Machine-learning estimates, not calculations

## iron(110) on top of diamond-structured carbon(110)
ML-predicted r2SCAN+rVV10 results
remark: this method failed its lab check
work of separation (WoS): 5.06 J/m2